Estimates for ideal, clean interfaces

Within surrogate r2SCAN+rVV10, α-W(100) covered by α-Pt2Si(101) is found to have an interfacial work of separation of 4.1 J m-2.
trigonal Ta2C(0001) covered by cubic ScPt3(100) was studied in surrogate r2SCAN+rVV10, where its interfacial work of separation equals 6.1 J m-2.
Within surrogate r2SCAN+rVV10, orthorhombic PtSi(100) covered by α2-Ti3Al(20-21) is found to have an interfacial work of separation of 3.9 J m-2.
NiAl(110) deposited on CuAl2-structured Ta2B(101) was studied in surrogate r2SCAN+rVV10 (remark: this method has passed no lab check, and failed one on pairs that react), where its interfacial work of separation equals 3.9 J m-2.
Within surrogate r2SCAN+rVV10, Ti(0001) deposited on rhombohedral MoB2-structured MoB2(10−14) (remark: this method has passed no lab check, and failed one on pairs that react) is found to have an interfacial work of separation of 5.4 J m-2.
Within surrogate r2SCAN+rVV10, hexagonal NdGa2(0001) covered by cubic CoSi2(111) is found to have an interfacial work of separation of 2.8 J m-2.
Within surrogate r2SCAN+rVV10, tetragonal Nb4N5(100) covered by tetragonal Ba2Nb5O9(001) is found to have an interfacial work of separation of 1.8 J m-2.
Within surrogate r2SCAN+rVV10, orthorhombic PtSi(100) covered by CrB-type TaB(001) is found to have an interfacial work of separation of 3.9 J m-2.